Estimated by a model fitted to DFT

## monoclinic HfO2 (P21/c), complex of a Fe atom occupying a Hf site and S on the O site
estimated HSE06 results
binding energy (positive if they attract) (Fermi level at the conduction band's bottom): 0.82 eV

## diamond cubic Si (Fd3̄m), vanadium in an interstitial position neighboring lithium in an interstitial position
estimated HSE06 results
binding energy (positive if they attract) (Li_i(+1) + vanadium_i(+1) → Li_i–vanadium_i(+2)): -0.05 eV

## 4H-SiC (P63mc), P replacing a C atom paired with a Mn interstitial
ML-HSE06 results
pair binding energy (P_C(+1) + Mn_i(-1) → P_C–Mn_i(0)): 0.64 eV

## wurtzite ZnO, interstitial H atom next to an interstitial Zn atom
ML-estimated HSE06 results
Fermi-level-dependent binding energy at mid-gap: -0.88 eV

## α-quartz SiO2, Li-on-Si substitution and C occupying one Si site on neighbouring sites
ML-estimated HSE06 results
binding energy (attraction positive) for C_Si(0) + Li_Si(-3) → C_Si–Li_Si(-3): 0.81 eV

## α-Al2O3, nearest-neighbour configuration of Si occupying one Al site and Fe occupying one Al site
ML-estimated HSE06 results
pair binding energy for a Fermi level at the conduction band's bottom: -0.23 eV

## wurtzite GaN, Fe in place of one Ga atom next to a Cl interstitial
ML-estimated HSE06 results
binding energy (positive if they attract) (Fe_Ga(0) + Cl_i(0) → Fe_Ga–Cl_i(0)): 1.02 eV